Source of all values: a machine-learned model estimating the named method's output, not calculations or measurements. Some random noise has been added.

For substitutional beryllium on the Si site where NiSb meets SiGe(001) (remark: an idealized interface), the surrogate DFT-r2SCAN segregation energy per dopant atom is -0.64 eV.
The table lists the surrogate DFT-r2SCAN interfacial segregation energy for the Sc_i defect at the interface of Si(001) with an overlayer of La₅Si₃ (remark: an idealized interface) as -1.7 eV.
Note on the Re(0001)/tugarinovite-structured MoO₂(1̄01) interface after the addition of zirconium at a dose of 1.4e15 cm^-2 (remark: not checked against measurements): relaxed work of separation (cost per unit area of detaching the film, with the impurity on the more favourable face) with surrogate DFT-r2SCAN is 4.2 J/m2.
For the Sb-Sr pair (SbGe–SrSi) in zinc-blende Si0.5Ge0.5 (an ordered alloy), we find the surrogate DFT-HSE06 association energy (isolated defects minus complex) for neutral pair from neutral constituents to be 1.56 eV.
[surrogate DFT-HSE06] The pair stabilization energy (energy saved by combining two neutral defects into a neutral complex) for one oxygen atom in place of a host Mo atom in the first coordination shell of the tungsten adatom in ML MoTe₂ is 3.20 eV.
For the interface segregation energy of the In_Si substitutional defect at the buried interface of Y (hcp)-covered Si(111) (remark: an idealized interface), surrogate DFT-r2SCAN yields about -1.6 eV.
Turning to La on the Si site next to a Pd interstitial in zircon (ZrSiO4), the surrogate DFT-HSE06 association energy (> 0 is attractive) for neutral defects amounts to 5.9 eV.
